According to ML-DFT (r2SCAN), C3H6N4O5 (P21/c) has a clamped-ion dielectric permittivity ε(∞) of 2.68.
At the ML-r²SCAN+rVV10 level, the 1L-PdS2/TaN(100) interface shows an unrelaxed W_sep of 3.94 J/m².
According to ML-DFT (r2SCAN), amorphous Fe0.48B0.47C0.05 (remark: a learned potential made the glass; the modulus is about 15% above a fully relaxed glass's) has an E of 240 GPa.
At the ML-DFT (r2SCAN) level, amorphous Nb0.85Ti0.15O2.43 (remark: a learned potential made the glass) shows an εs of 25.4.
At the ML-r²SCAN+rVV10 with HSE06 band edges level, the RuAl(110)–scheelite-structured LiYF4(112) interface shows an n-type Schottky barrier height of 4.00 eV.
At the ML-r²SCAN+U level, NiO6SiTe (P42nm) shows an estimated VBM–CBM gap of 2.53 eV.
At the ML model of a dielectric-dependent hybrid + SOC level, the La0.5Bi0.5Al0.75Sc0.25O3/NaSbO3 heterojunction on Ba0.5Ca0.5TiO3(001) (remark: this method failed a lab check) shows a band offset CBM(NaSbO3) − CBM(La0.5Bi0.5Al0.75Sc0.25O3) of -2.02 eV.
According to ML-DFT (r2SCAN), GeWO4 (C2/m) has an estimated VBM–CBM gap of 0.22 eV.
At the ML-r²SCAN+rVV10 level, amorphous La0.84Nb0.16O1.66 (remark: a learned potential made the glass) shows an E of 79 GPa.
According to ML-DFT (r2SCAN), Sn and K on each other's sites in K3Sc3SnS8 (R-3m) (charge: 0) has a ΔE for site exchange of a nearby atom pair of 1.93 eV.
At the ML-DFT (r2SCAN) level, the (10-10) surface of Mg5Ga3 (P63/mcm) shows a vacuum work function of 3.80 eV.
At the ML-DFT (r2SCAN) level, BaSn (Pm-3m) shows an intrinsic resistivity at 300 K of 56 μΩ-cm.
According to ML-r²SCAN with HSE06 band edges, the TiC/3C-SiC(110) interface (remark: this method failed a lab check) has an n-type Schottky barrier height of 0.27 eV.
According to ML-r²SCAN+rVV10, C9H18N4O6 (I-4) has an effective hole mass of 11.2 m0.
According to ML-DFT (r2SCAN), AgBi3F14RaSr (Pm) has an effective hole mass of 17.0 m0.
According to ML-HSE06 with spin-orbit coupling where it matters, averaged at 300 K, over all directions, PbSe2Sn (Amm2) (carriers: holes) has a direction-averaged hole mass from HSE06 of 0.208 m0.
At the ML-r²SCAN+rVV10 level, the 1L-SnS2/In(101) interface shows an unrelaxed W_sep of 0.61 J/m².
At the ML-DFT (r2SCAN) level, BeHPO4·H2O (P1) shows an ion-clamped dielectric constant (r²SCAN) of 2.36.
According to ML-DFT (r2SCAN), the (001) facet of Ba2RhZn4 (I4/mmm) has a ΔE_H2O* (r2SCAN) of -0.65 eV.
At the ML-DFT (r2SCAN) level, amorphous silicon hafnium calcium yttrium oxynitride (Hf/(Si+Hf+Ca+Y) = 0.2, Ca/(Si+Hf+Ca+Y) = 0.12, Y/(Si+Hf+Ca+Y) = 0.09, N/(N+O) = 0.39) (remark: a learned potential made the glass) shows an εs of 11.1.
At the ML-r²SCAN+rVV10 level, amorphous Al84Sr16 oxynitride with 24% N (remark: a learned potential made the glass) shows an E of 137 GPa.
At the ML-DFT (r2SCAN) level, Ba2BrH2IO2 (P3m1) shows a ΔHf of -2.13 eV per atom.
At the ML-r²SCAN+rVV10 with HSE06 band edges level, the Pt3Sn(111)–HfO2(−111) (baddeleyite type) interface shows an n-type Schottky barrier height of 2.50 eV.
According to ML-hybrid DFT (HSE06), Cl8Sc3V (R-3m) has an estimated VBM–CBM gap of 0.70 eV.
At the ML-hybrid DFT (HSE06) level, Cr7Li24MnO28 (P1) shows an estimated VBM–CBM gap of 2.29 eV.
According to ML-r²SCAN with HSE06 band edges, C_P in palladium diphosphide (C2/c) (remark: further charges may be stable) has an acceptor ionization energy (0/1-) of 0.09 eV.
At the ML-r²SCAN+U level, Ce5Ga3In2O15 (Pnma) shows an electron effective mass of 0.62 m0.
According to ML-r²SCAN+rVV10, Mg/Ni site exchange in MgNiSe2 (P-4m2) (charge: 0) has a ΔE for site exchange of a nearby atom pair of 0.10 eV.
At the ML-hybrid DFT (HSE06) level, Cu2F9HgRb3 (P-3m1) shows an estimated VBM–CBM gap of 2.56 eV.
According to ML-r²SCAN with hybrid band edges, the Ti0.6Sr0.4O1.16N0.29–GaN interface (remark: a learned potential made the glass; this method failed a lab check) has an electron barrier height of 1.30 eV.
At the ML-DFT (r2SCAN) level, the FeB4/In2AsP(110) interface shows an interface energy E_int of 1.72 J/m².
According to ML-r²SCAN+rVV10, a Pd(100)/cubic HfO2(111) junction (remark: this method failed a lab check) has a work of separation of 1.29 J/m².